a Ni2B/BAs(110) stack was studied in ML-r2SCAN, where its interface energy equals 1.65 J/m².
a Sn/InP(110) stack was studied in ML-r2SCAN, where its interface energy equals 0.44 J/m².
Mg5Ga2 on Ge(001) was studied in ML-r2SCAN, where its interface energy equals 0.46 J/m².
Within ML-r2SCAN, a V/O-terminated diamond(110) stack is found to have an interface energy of -4.53 J/m².
Within ML-r2SCAN, a Zr2Rh/BeTe(001) stack is found to have an interface energy of 0.18 J/m².
Ni2In on InAs(110) was studied in ML-r2SCAN, where its interface energy equals 0.38 J/m².
Within ML-r2SCAN, a RhSi/ZnS(001) stack is found to have an interface energy of 1.68 J/m².
Within ML-r2SCAN, a Lu3Si5/β-Ga2O3(001) stack is found to have an interface energy of -2.92 J/m².
Within ML-r2SCAN, a WGe2/GaP(110) stack is found to have an interface energy of 1.20 J/m².
a CoAl/Ga2AsSb(001) stack was studied in ML-r2SCAN, where its interface energy equals 1.34 J/m².
Within ML-r2SCAN, Ta5Si3 on SiGe(110) is found to have an interface energy of 1.48 J/m².
Within ML-r2SCAN, a LaIr2/Ge(110) stack is found to have an interface energy of 0.11 J/m².